Values estimated by a neural network for possibly hypothetical materials

At the ML-DFT-r2SCAN level, amorphous Ta53B19Mo18Al10 (remark: a learned potential made the glass) shows a density of 12.86 g/cc.
According to ML-DFT-r2SCAN, TaNb7O20 (space group P4/m) has an εs of 67.
At the ML-RPBE level, the Mg2MnIn3S8 (401) surface (space group C2/m) shows a DFT-RPBE adsorption energy E_ads of H of -0.47 eV.
At the ML-r2SCAN+U+rVV10 level, Ca3Ni8O11 (space group P2/m) shows a shear elastic modulus of 97 GPa.
At the ML-r2SCAN with HSE06 band edges level, Lu on Si(100), with interfacial Se (remark: this method failed a lab check) shows a ΦBn of 0.10 eV.
According to ML-DFT-r2SCAN, Li4Mg2PtPd (space group Cmm2) has an E_form of -0.45 eV per atom.
According to ML-r2SCAN+rVV10, monolayer ZrS3 contacted by Cu(111) has an unrelaxed work of adhesion of 1.50 J/m2.
At the ML-RPBE level, the RuSeS (100) surface (space group P213) shows a DFT-RPBE adsorption energy E_ads of H of -0.11 eV.
According to ML-r2SCAN+rVV10, Mg49P12H39 glass (density 2.307 g/cm³) (remark: a learned potential made the glass) has an energy of formation of -0.29 eV per atom.
At the ML-DFT-r2SCAN level, Zr8TiSn2CO24 (space group C2) shows an optical dielectric constant calculated with r2SCAN of 4.80.
According to ML-r2SCAN+rVV10, Ca(SCF)2·4H2O (space group P3221) has a compression modulus of 21.5 GPa.
According to ML-DFT-r2SCAN, CsLi2NbO4 (space group I-42d) has a shear elastic modulus of 19.1 GPa.